Rough figures, taken from calculations and perturbed at random.

The binding energy (positive if they attract) (between neutral defects) obtained with approximate HSE for the Si_Y–Ca_Y complex in bixbyite yttria is 4.68 eV.
Approximate HSE binding energy (positive if they attract) (between neutral defects) for the F_O–As_Si complex in α-quartz silicon dioxide (No. 154) (remark: the host may rearrange around F_O(0)): 4.97 eV.
When the Hᵢ–Hᵢ complex in α-quartz silicon dioxide (No. 154) is treated with approximate HSE, the binding energy (positive if they attract) (between neutral defects) is 4.12 eV.
The approximate HSE value of the binding energy (positive if they attract) (between neutral defects) for Al on Zr's site next to Hf on Zr's site in monoclinic ZrO2 (P21/c) is -0.1 eV.
Our approximate HSE estimate of the binding energy (positive if they attract) (between neutral defects) for the V_O–Sr_La complex in A-lanthana is 4.7 eV.
Note that the approximate HSE binding energy (positive if they attract) (between neutral defects) for the Hᵢ–Zr_Hf complex in ferroelectric orthorhombic hafnia is about 0.18 eV.
